These calculated values have been blurred a little, so none is exact

## monoclinic HfO2 in P21/c, hafnium-site niobium neighboring the hydrogen interstitial (Nb_Hf–H_i)
approximate HSE06 hybrid DFT results
complex binding energy (Fermi level at the host's own trapped hole's level, energy released on pairing): 0.05 eV

## diamond-cubic C, zinc interstitial migration, neutral
approximate r2SCAN meta-GGA results
remark: At the lowest form the closed shell isn't the lowest electronic state; In r2SCAN, at the lowest form, the triplet lies only -0.04 eV from the closed shell before it relaxes, and no path was calculated in it
energy barrier for migration along [1 0 -1]: 1.64 eV

## rhombohedral LaAlO3, silver interstitial migration, +1 charge state
approximate r2SCAN meta-GGA results
barrier to long-range migration in three dimensions: 1.04 eV

## monoclinic ZrO2 in P21/c, zirconium-site lanthanum neighboring an oxygen vacancy (LaZr–VO)
approximate HSE06 hybrid DFT results
complex binding energy ((La_Zr-V_O)^{2-} from La_Zr^{-} + V_O^{-}, energy released on pairing): -0.13 eV

## MgO, magnesium-site titanium (TiMg)
approximate HSE06 hybrid DFT results
(+/0) level relative to the valence band maximum: 5.38 eV

## GaN, nitrogen-site carbon neighboring the fluorine interstitial (C_N–F_i)
approximate HSE06 hybrid DFT results
remark: C_N–F_i(+1) can rearrange into a lower defect; the host may rearrange around C_N–F_i(+1); C_N–F_i can rearrange into a lower defect
donor ionization energy (+/0): 2.38 eV

## α-quartz GeO2, oxygen-site fluorine neighboring germanium-site phosphorus (FO–PGe)
approximate HSE06 hybrid DFT results
remark: F_O–P_Ge(0) has rearranged away from the named sites
complex binding energy ((F_O-P_Ge)^{0} from F_O^{-} + P_Ge^{+}, energy released on pairing): 0.5 eV

## zinc-blende ZnSe in F-43m, Al on Zn's site next to N on Se's site
approximate HSE06 hybrid DFT results
complex binding energy (neutral pair from neutral constituents, energy released on pairing): 3.38 eV

## theta-Al2O3, oxygen-site fluorine neighboring an oxygen vacancy (FO–VO)
approximate HSE06 hybrid DFT results
complex binding energy ((F_O-V_O)^{0} from F_O^{0} + V_O^{0}, energy released on pairing): 0.59 eV

## HfSiO4 in I41/amd, Al on Si's site next to N on O's site
approximate HSE06 hybrid DFT results
remark: Al_Si–N_O(+4) has rearranged away from the named sites
(4+/3+) level's depth below the conduction band minimum: 5.76 eV

## 2H-WS2 in P63/mmc, vacancy of S next to a vacancy of W
approximate HSE06 hybrid DFT results
complex binding energy (neutral pair from neutral constituents, energy released on pairing): 1.87 eV

## β-Ga2O3 in C2/m, oxygen-site chlorine neighboring gallium-site lithium (ClO–LiGa)
approximate HSE06 hybrid DFT results
complex binding energy ((Cl_O-Li_Ga)^{+} from Cl_O^{+} + Li_Ga^{0}, energy released on pairing): 1.38 eV

## GaAs, vanadium interstitial migration, +2 charge state, unpaired electrons: 3
approximate HSE06 hybrid DFT results
barrier to long-range migration in three dimensions: 1.21 eV

## rutile TiO2, nickel interstitial migration, +2 charge state, unpaired electrons: 2
approximate r2SCAN meta-GGA results
remark: By the program's test, r2SCAN's top is a crossing of two electronic states, and not a smooth saddle
energy barrier for migration along [0 0 1]: 0.91 eV

## YOF in R-3m, Sb migration by the interstitial mechanism, rhombohedral, charge +5
approximate r2SCAN meta-GGA results
remark: r2SCAN's barrier changed by +0.55 eV from the smaller supercell to the larger, so it may not be converged in the cell's size; In r2SCAN a form with the displaced host atom further from the guest, or the host further rearranged, lies up to 0.5 eV below the lowest compact form; In r2SCAN the search met a form with two or more host atoms on other elements' sites, 2.2 eV under the path's top; The r2SCAN search in 96 sites also met a path whose top is at only about 1.3 eV; The lowest form's or the saddle's largest moves, in the smaller cell and then in HSE06, add up to over 0.8 Å, so HSE06's value is less sure
migration energy in the (0 0 1) plane: 2.05 eV

## tetragonal SrTiO3 in I4/mcm, F on O's site next to a vacancy of Sr
approximate HSE06 hybrid DFT results
remark: sensitive to the host's soft mode; the perfect host can distort, which the reference lacks; the host may rearrange around F_O–v_Sr(+2); a lower state of F_O–v_Sr(+2) may be missing; the host may rearrange around v_Sr(0)
complex binding energy ((F_O-V_Sr)^{2+} from F_O^{+} + V_Sr^{0} + h⁺, energy released on pairing): 0.42 eV

## 4H-SiC, silicon-site scandium neighboring a silicon-on-carbon antisite defect (ScSi–SiC)
approximate HSE06 hybrid DFT results
acceptor ionization energy (0/-): 2.29 eV

## beta-Si3N4, silicon-site aluminum neighboring silicon-site hafnium (AlSi–HfSi)
approximate HSE06 hybrid DFT results
complex binding energy ((Al_Si-Hf_Si)^{-} from Al_Si^{-} + Hf_Si^{0}, energy released on pairing): 0.09 eV

## ZrSiO4 in I41/amd, F on O's site next to F on O's site
approximate HSE06 hybrid DFT results
remark: the host may rearrange around F_O–F_O(-1)
(-/2-) level relative to the valence band maximum: 6.84 eV

## bixbyite In2O3, silver interstitial migration, +1 charge state
approximate HSE06 hybrid DFT results
barrier to long-range migration in three dimensions: 1.19 eV

## 2H-WSe2, tungsten-site tantalum neighboring the hydrogen interstitial (Ta_W–H_i)
approximate HSE06 hybrid DFT results
complex binding energy ((Ta_W-H_i)^{0} from Ta_W^{-} + H_i^{+}, energy released on pairing): 0.72 eV

## cubic BN in F-43m, boron-site carbon neighboring a boron vacancy (CB–VB)
approximate HSE06 hybrid DFT results
complex binding energy ((C_B-V_B)^{0} from C_B^{+} + V_B^{-}, energy released on pairing): 1.33 eV

## rutile SnO2, tin-site tantalum neighboring an oxygen vacancy (TaSn–VO)
approximate HSE06 hybrid DFT results
(3+/+) level relative to the valence band maximum: 2.4 eV

## InP, indium-site cadmium neighboring indium-site zinc (CdIn–ZnIn)
approximate HSE06 hybrid DFT results
complex binding energy ((Cd_In-Zn_In)^{2-} from Cd_In^{-} + Zn_In^{-}, energy released on pairing): 0.17 eV

## CdTe in F-43m, Ar migration by the interstitial mechanism, zinc-blende, charge 0
approximate r2SCAN meta-GGA results
barrier to long-range migration in three dimensions: 1.01 eV

## orthorhombic YF3, hydrogen interstitial migration, +1 charge state
approximate r2SCAN meta-GGA results
migration energy in the (0 1 0) plane: 0.14 eV

## Cu, vacancy-mediated nickel diffusion on the copper sublattice
approximate r2SCAN meta-GGA results
barrier to long-range migration in three dimensions: 1.64 eV

## monoclinic HfZrO4 in Pc, oxygen-site fluorine neighboring oxygen-site nitrogen (FO–NO), ordered alloy
approximate HSE06 hybrid DFT results
(4+/2+) level relative to the valence band maximum: 1.53 eV

## zinc-blende GaSb in F-43m, Si on Sb's site next to a vacancy of Ga
approximate HSE06 hybrid DFT results
remark: Si_Sb–v_Ga can rearrange into a lower defect
(2-/3-) level relative to the valence band maximum: 0.66 eV

## Pt, vacancy-mediated tin diffusion on the platinum sublattice
approximate r2SCAN meta-GGA results
barrier to long-range migration in three dimensions: 1.06 eV

## A-type La2O3, lanthanum-site aluminum neighboring lanthanum-site yttrium (AlLa–YLa)
approximate HSE06 hybrid DFT results
complex binding energy (neutral pair from neutral constituents, energy released on pairing): 0.19 eV

## alpha-quartz SiO2, silicon-site magnesium neighboring the potassium interstitial (Mg_Si–K_i)
approximate HSE06 hybrid DFT results
(0/-) level's depth below the conduction band minimum: 5.6 eV